Output of a DFT surrogate for known or invented materials

At the ML-r2SCAN level, ordered Ba4.5Sr0.5Zn2Pt4Au (Cc) shows a shear elastic modulus of 17.0 GPa.